These calculated values have been blurred a little, so none is exact

BN (space group F-43m), single Mg atom replacing B and a single B vacancy side by side; approximate HSE06 (remark: Mg_B–v_B(-4) may not be converged; Mg_B–v_B can rearrange into a lower defect); -3/-4 level relative to the VBM: 5.72 eV
monoclinic HfO2, substitutional Y on the Hf site in the first coordination shell of one C atom in place of a host O atom; approximate HSE06; transition level for -2/-3 relative to the VBM: 3.32 eV
β-Si3N4, Si-on-N substitution next to one C atom in place of a host N atom; approximate HSE06; 0/-2 charge-state transition energy above the VBM: 4.23 eV
bixbyite In2O3, nearest-neighbour pair of Sn on the In sublattice and a single C atom replacing O; approximate HSE06 (remark: C_O–Sn_In(+7) has rearranged away from the named sites; C_O–Sn_In(+7) may not be converged; C_O–Sn_In(+5) may not be converged); transition level above valence band (+7/+5): 0.38 eV
zinc-blende InP, In vacancy; approximate HSE06 (remark: v_In(0) can rearrange into a lower defect; the host may rearrange around v_In(0); v_In can rearrange into a lower defect); 0/-1 ionization level above the VBM: 0.79 eV
tetragonal SrTiO3, Sc_Ti substitutional defect and a single Na atom replacing Sr on neighbouring sites; approximate HSE06 (remark: sensitive to the host's soft mode; the perfect host can distort, which the reference lacks; the host may rearrange around Na_Sr–Sc_Ti(0)); 0/-2 level, VBM-referenced: 1.1 eV
4H-SiC, complex of O on the C site and S replacing a C atom; approximate HSE06; +2/+1 ionization level above the VBM: 2.81 eV
bulk 2H-WSe2, complex of Re at a site normally held by W and a vacant Se site at nearest-neighbour separation; approximate HSE06; thermodynamic charge transition level (0/-1) from the valence band: 0.9 eV